These calculated values have been blurred a little, so none is exact.

For N substituting for O (N_{O}) in cubic scandium(III) oxide, the approximate PBE0 metastable transition level above valence band (+3/+2) is about 2.54 eV.
Question: For Sn interstitial migration in hafnium dioxide (Pca2_1, polar orthorhombic, 4+ charge state) (remark: r2SCAN's barrier changed by +0.41 eV from the smaller supercell to the larger, so it may not be converged in the cell's size), what is the upper bound on the migration barrier (in all three dimensions) in approximate r2SCAN? Answer: 3.36 eV.
With exchange and correlation described by approximate PBE0, the binding energy (positive if they attract) (N_O(+4) + v_In(0) → N_O–v_In(+4)) for the vacancy-N pair (V_{In}–N_{O}) in c-indium sesquioxide is 5.22 eV.
In the case of In migration by the interstitial mechanism in Cu2O (Pn-3m, cuprite, charge +1), the migration barrier (in all three dimensions) from approximate r2SCAN is 0.48 eV.
Q: What is the approximate r²SCAN (VASP, relaxed) shift of the electron barrier for substitutional B on Si site 1 of plane 4, with 4 Si nearest neighbors, in sample 3 of an amorphous Pt0.50Si0.50 contact to Si? A: about 0.5 eV.
Approximate HSE06 predicts the migration barrier (in all three dimensions) for Co interstitial migration in magnesium monoxide (1+ charge state, unpaired electrons: 2) to be about 0.17 eV.
Based on approximate HSE06, the metastable transition level below conduction band (+3/+2) for the Be-As pair (Be_{Ga}–As_{N}) in gallium mononitride (remark: As_N–Be_Ga can rearrange into a lower defect) is estimated at about 3.0 eV.
Approximate r2SCAN migration barrier (at least along [1 0 0]) for migration of the Sn_{Ru}–V_{Ru} pair in elemental ruthenium: 2.54 eV.
We consider the La3Au/a-SiO2 interface (remark: a learned potential made the glass; doubtful), for which the approximate r²SCAN with HSE06 band edges hole barrier is about 6.0 eV.
System: Be in place of Ge or Si at the interface of Si0.5Ge0.5 on Ge(001) (0.78×10¹⁴ per cm²) (remark: the alloy is an ordered stand-in); functional: approximate r2SCAN; segregation energy (from the interior of Si0.5Ge0.5): about -0.4 eV.
Turning to the O-Al pair (O_{C}–Al_{C}) in diamond (carbon), the approximate r2SCAN transition level above valence band (0/-1) amounts to 2.83 eV.
In approximate r2SCAN, the segregation energy at the deepest site associated with selenium in hexagonal close-packed cobalt at 600 K is about -0.5 eV.
Approximate r2SCAN predicts the segregation energy (from the interior of Si) for substitutional Sb on the Si site at the GaP/Si(001) interface (0.84×10¹⁴ cm⁻²) to be about 0.0 eV.
Note on the AlAs1−xSbx (x = 0.625)/InxAl1−xAs (x = 0.5625) interface on AlAs0.375Sb0.625(001): electron barrier from the first layer into the second with approximate HSE06 + SOC is about -0.9 eV.
As for P3121 AlAsO4(0001) on R-3m Sr3V2O8(0001), the valence offset (film less substrate) with approximate r²SCAN+rVV10 with HSE06 band edges comes out at about -0.7 eV.
